Surrogate-model predictions

GaP(110) [F4̄3m]/Rb₃AuO(110) [Pm3̄m] / surrogate r2SCAN+rVV10 / interfacial work of separation 0.5 J/m^2
Ag(001)/MgB₂(101̄1) stack / surrogate r2SCAN+rVV10 (remark: this method has passed no lab check, and failed one on pairs that react) / interfacial work of separation 2 J/m^2
KAlF₄(001) [P4/mbm]/GeAsSe(001) [Pnna] / surrogate r2SCAN+rVV10 / interfacial work of separation 0.1 J/m^2
SrPd₂(100) [Fd3̄m]/RuAs₂(101) [Pnnm] / surrogate r2SCAN+rVV10 (remark: this method failed a lab check: work of separation) / interfacial work of separation 2.3 J/m^2
Zr₅Ge₃(101̄0) [P6₃/mcm]/NaI(110) [Fm3̄m] / surrogate r2SCAN+rVV10 (remark: this method failed a lab check: work of separation) / interfacial work of separation 0.9 J/m^2
Pm-3m TiIr3(110) on P6/mmm YSi2(10-11) / surrogate r2SCAN+rVV10 / interfacial work of separation 4.7 J/m^2
V₃Si(100) [Pm3̄n]/Ga₂O₃(100) [C2/m] / surrogate r2SCAN+rVV10 (remark: this method failed a lab check: work of separation) / interfacial work of separation 1.4 J/m^2
YCu₅(0001) [P6/mmm]/Ni(110) [Fm3̄m] / surrogate r2SCAN+rVV10 / interfacial work of separation 4 J/m^2
PrPt₂(100) [Fd3̄m]/LaMg(100) [Pm3̄m] / surrogate r2SCAN+rVV10 / interfacial work of separation 3 J/m^2
Fm-3m RbI(100) on R-3m Sb2Te3(0001) / surrogate r2SCAN+rVV10 / interfacial work of separation 0.2 J/m^2
ScPt(111) [Pm3̄m]/YPt₃(110) [Pm3̄m] / surrogate r2SCAN+rVV10 / interfacial work of separation 4.6 J/m^2
TaN(100) [Fm3̄m]/RbCaF₃(100) [Pm3̄m] / surrogate r2SCAN+rVV10 (remark: this method failed a lab check: work of separation) / interfacial work of separation 1.4 J/m^2
TiGa₃(112) [I4/mmm]/Pd₄Se(001) [P4̄2₁c] / surrogate r2SCAN+rVV10 / interfacial work of separation 3.8 J/m^2
Mo(100) [Im3̄m]/TbMg(100) [Pm3̄m] / surrogate r2SCAN+rVV10 / interfacial work of separation 3.2 J/m^2
Pnma SrIn2O4(101) on P63mc GaN(10-10) / surrogate r2SCAN+rVV10 / interfacial work of separation 1.6 J/m^2
TaTe₄(100) [P4/mcc]/BaNb₄O₆(001) [P4/mmm] / surrogate r2SCAN+rVV10 / interfacial work of separation 0.8 J/m^2